Machine-learning estimates, not calculations

- gallium nitride, As–Mg defect pair (AsGa–MgGa): ML-HSE06 (remark: shallow levels aren't counted) (+/-) transition level above the valence band 2.93 eV
- monoclinic HfO2 (P21/c), Na on Hf's site next to interstitial O: ML-predicted HSE06 pairing energy for Na_Hf (q = -1) + O_i (q = 0) ⇌ (Na_Hf–O_i) (q = -1) (positive means attraction) 1.53 eV